## Ag3SbO3 (R3c), neutral O vacancy, O-rich
ML-r2SCAN results
defect formation enthalpy ΔHf: 2.3 eV

## Mg4Pd3Au (R-3m)
ML-r2SCAN results
bulk modulus B: 102 GPa

## B0.7La0.3O1.5 on top of SiGe
ML-r²SCAN with hybrid band edges results
remark: a learned potential made the glass; this method failed a lab check
conduction band discontinuity (barrier for electrons): 3.2 eV

## AsCsSe2 (No. 61), phosphorus atom occupying a selenium lattice site (PSe)
ML-HSE06 results
remark: further charges may be stable
acceptor level (0/−) above Ev: 0.9 eV

## monolayer InSe on Cu(110)
ML-r²SCAN+rVV10 results
ideal work of separation (unrelaxed): 0.9 J m-2

## Cr(110) on PdCoO2(01−12) (delafossite structure)
ML-r²SCAN+rVV10 results
remark: this method failed a lab check
ideal work of separation: 3.5 J m-2

## Mg2SnSiAs4 (I-4), Sn vacancy
ML-r²SCAN with HSE06 band edges results
remark: further charges may be stable
donor level (+/0) above Ev: 0.7 eV

## MgO7Sc4 (101) surface (No. 12), from the bulk band edges
ML-r2SCAN results
VBM depth below vacuum: 6.3 eV

## ZrSiSe contact to monolayer MoSSe (S side down)
ML-r²SCAN+rVV10 results
ideal work of separation (unrelaxed): 0.3 J m-2

## AuInN2Ti4 (No. 187), neutral nitrogen monovacancy (VN), N-rich regime
ML-r2SCAN results
defect formation enthalpy ΔHf: 4.5 eV

## bismuth (No. 166), Zr in dilute solid solution
ML-r²SCAN+rVV10 results
solution enthalpy referenced to the pure solute element: 0.8 eV

## Ba3Mg7S8Se2 (11-20) surface (No. 156)
ML-r2SCAN results
VBM depth below vacuum: 4.8 eV

## P4/mmm CoPt(100) on Pnma LaYO3(100), fit 2
ML-r²SCAN+rVV10 with HSE06 band edges results
remark: this method failed a lab check
n-SBH: 2.9 eV

## RaMgCr2O8 (P-3m1)
ML-r2SCAN results
static dielectric constant κ: 8

## Bi3Tc/HfO2 gate stack, with 7 O/nm² at the interface
ML-r2SCAN results
remark: a learned potential made the glass; this method failed a lab check
effective work function: 4.9 eV

## LaNTi2 (No. 194), neutral nitrogen monovacancy (VN), N-rich regime
ML-LDA results
defect formation enthalpy ΔHf: 4.6 eV

## amorphous aluminum boron oxynitride (B/(Al+B) = 0.19, N/(N+O) = 0.5)
ML-r²SCAN+rVV10 results
remark: a learned potential made the glass
Young's modulus of elasticity: 185 GPa

## In0.0625Al0.9375As0.6875P0.3125/Si0.6875Ge0.3125 heterostructure grown on GaAs(001)
ML-HSE06 + spin-orbit coupling results
remark: this method failed a lab check
electron barrier from In0.0625Al0.9375As0.6875P0.3125 into Si0.6875Ge0.3125: -0.3 eV

## Rb2SnTe4Zn (No. 121)
ML-r2SCAN results
bulk modulus B: 18 GPa

## InP0.9375Sb0.0625/In0.25Al0.75As on CdS0.5625Te0.4375(110)
ML-HSE06 + spin-orbit coupling results
remark: this method failed a lab check
electron barrier from InP0.9375Sb0.0625 into In0.25Al0.75As: 0.5 eV

## rhombohedral Al2O3(0001) grown on orthorhombic Pb2OClF(010)
ML-r²SCAN+rVV10 with HSE06 band edges results
hole barrier from Al2O3 into Pb2OClF: -0.2 eV

## In2Mg3Pd4 (No. 164)
ML-r2SCAN results
E_form: -0.6 eV/atom

## amorphous Te0.61Zn0.39O1.61
ML-r2SCAN results
remark: a learned potential made the glass
ε(0): 17

## Fe4O11Y4 (No. 1)
ML-r2SCAN results
r2SCAN-calculated ε_inf: 5.9

## BeSiP2 (I-42d), (102) surface
ML-r²SCAN+rVV10 results
surface energy: 1.4 J m-2

## ScGa2CON (R-3m)
ML-r2SCAN results
me*: 0.7 m₀

## AlBO4Sr (No. 62)
ML-r2SCAN results
bulk modulus B: 92 GPa

## Si0.03125Ge0.96875/GaAs0.8125P0.125Sb0.0625 on AlAs(001)
ML-HSE06 + spin-orbit coupling results
remark: this method failed a lab check
hole barrier from Si0.03125Ge0.96875 into GaAs0.8125P0.125Sb0.0625: 0.5 eV

## C7Hf12Zr (No. 64), Hf/Zr site exchange, charge: 0
ML-r2SCAN results
formation energy of a pair of neighbouring anti-site defects: 0.0 eV

## Nb(110) deposited on Ta-terminated TaN(10−11) (tungsten carbide type)
ML-r²SCAN+rVV10 results
remark: this method failed a lab check
ideal work of separation: 4.3 J m-2

## HfMgSc14 (No. 65)
ML-r2SCAN results
shear modulus: 31 GPa

## SSiY2 (No. 166)
ML-r²SCAN+rVV10 results
plasma frequency: 2.4 eV